Estimates, from a fitted model

ML-estimated average atomic volume [Å³ per atom]
Yb4S3 23.8
Br₆MoTl₂ 30.2
CuNd₂O₁₄Se₂Te₂ 14.48
NaLiB₂H₁₀C₂ 9.08
Co₄P₁₂Te 14.70
BrHHg₃Se₂ 25.2
S₁₀SeTi₈ 17.55
GeSr₂Te₄ 34.5
KV5Se8 20.7
Sc₂H₅C₃N₂F₉ 12.53
B₁₀H₂K₂O₁₇ 10.78
HoSb10Cr2 24.9
Gd0.7Y0.3VO4 13.65
CeF₇Pd (P2₁, no. 4) 14.32
Cl₃H₄MgO₂Rb 16.56
Bi₉Ga₆K₁₁ 35.6